Predictions of a model fitted to DFT for materials that may not exist (not simulated directly):

When a substitutional F impurity at the S site (FS) in Rb1 S4 Sr1 Ta1 in P2_1/m (in the growth that favours it most) is calculated with ML-r2SCAN with HSE06 band edges (remark: further charges may be stable), the formation energy with Fermi level in mid gap is 0.98 eV.
We ran ML-HSE06 on Pb2SiS4 (lead thiosilicate) in P2_1/c and found that its electronic permittivity is 6.61.
We ran ML-HSE06+SOC on the InGaAs (56.25% In)–In0.5625Al0.1875Ga0.25As0.8125Sb0.1875 heterointerface grown on AlSb(001) (remark: this method failed a lab check) and found that its hole barrier from the first layer into the second is 0.01 eV.
We ran ML-HSE06 on Cd1 Cs2 Ge1 Se4 in C222_1 and found that its estimated band gap is 2.83 eV.
When Ag(111) on Y2O3(110) (bixbyite structure) is calculated with ML-r2SCAN+rVV10 with HSE06 band edges, the electron barrier is 2.78 eV.
When Ba3Zr8N12 in P-3m1 is calculated with ML-r2SCAN, the mean linear thermal expansion at 300 K is 9.1 ppm/K.
We ran an ML model of a learned potential on amorphous Se44Ge7Si3S46 and found that its density is 3.00 g/cm³.
When Pt1 Te2 Y2(01-12) surface in P-3m1 is calculated with ML-RPBE, the adsorption energy of OH by RPBE is -0.97 eV.